| crystal | space group | functional | hole mass [m_e] |
|---|---|---|---|
| TlBH$_{4}$ | F$\bar{4}$3m | ML-r2SCAN | 1.07 |
| Fe$_{4}$Cs$_{10}$Se$_{3}$S$_{10}$ | Cm | ML-r2SCAN+rVV10 | 10.6 |
| YErAlO5 | P2 | ML-r2SCAN+U | 5.0 |
| In$_{6}$Al$_{3}$Ge$_{4}$Te$_{9}$S$_{6}$ | P3 | ML-r2SCAN+rVV10 | 1.40 |
| NaSrYSe$_{3}$ (sodium strontium yttrium selenide) | P$\bar{1}$ | ML-r2SCAN | 0.94 |
| LiYTeSe | P3m1 | ML-r2SCAN+rVV10 | 0.66 |
| RbLiCl3 | P63/mmc | ML-r2SCAN+U+rVV10 | 2.45 |
| Si10H11C2S2N3O6 | P-1 | ML-r2SCAN+rVV10 | 6.4 |